Estimates for ideal, clean interfaces

Formula & Theory & Remark & Interfacial work of separation [J/m^2] \\
\hline
Re(0001) with an Ag$_{3}$Sn(100) overlayer & surrogate r²SCAN+rVV10 & - & 2.9 \\
Sr$_{3}$GeO(100) with a Ca$_{2}$Nb$_{2}$O$_{7}$(110) overlayer & surrogate r²SCAN+rVV10 & - & 1.27 \\
SrSn(111) with a MgPd(110) overlayer & surrogate r²SCAN+rVV10 & - & 1.45 \\
SiO$_{2}$(110) (rutile structure)–Cu(001) interface & surrogate r²SCAN+rVV10 & this method failed a lab check: a work of adhesion's change between two substrates & 0.93 \\
Ba$_{2}$CaWO$_{6}$(110) with an IrP$_{3}$(100) overlayer & surrogate r²SCAN+rVV10 & - & 1.3 \\
BaO(100) with a KCl(100) overlayer & surrogate r²SCAN+rVV10 & - & 0.26 \\
Ni$_{3}$N(10$\bar{1}$1) with an AuSn(0001) overlayer & surrogate r²SCAN+rVV10 & - & 3.2 \\
Cmcm NiB(010) on F-43m GaAs(100) & surrogate r²SCAN+rVV10 & this method failed a lab check: work of separation & 1.49 \\
Y$_{4}$C$_{5}$(010) with a TiRe(111) overlayer & surrogate r²SCAN+rVV10 & - & 4.67 \\
cubic ZrO$_{2}$(111) with a Cu$_{2}$GeTe$_{3}$(101) overlayer & surrogate r²SCAN+rVV10 & this method failed a lab check: work of separation & 0.66 \\
P6/mmm LaGa2(10-12) on Pm-3m ThRh3(100) & surrogate r²SCAN+rVV10 & - & 3.78 \\
P-3m1 Ag2BaS2(0001) on R-3m B(10-11) & surrogate r²SCAN+rVV10 & - & 1.7 \\
Nb$_{5}$B$_{6}$(010) with a SrSn(001) overlayer & surrogate r²SCAN+rVV10 & - & 2.31 \\
SnO$_{2}$(100) with an AgAlSe$_{2}$(110) overlayer & surrogate r²SCAN+rVV10 & - & 0.73 \\
P42/mnm MgTa2O6(100) on Pnma Ca2Ge(100) & surrogate r²SCAN+rVV10 & - & 1.14 \\
SiC(110) (F$\bar{4}$3m) with a CuRhO$_{2}$(10$\bar{1}$4) overlayer & surrogate r²SCAN+rVV10 & - & 4.08 \\